| Crystal | Space group | Theory | Poisson's ratio |
|---|---|---|---|
| triclinic Au₂IrGa₃ZnLa₄ | #1 | ML-r2SCAN | 0.343 |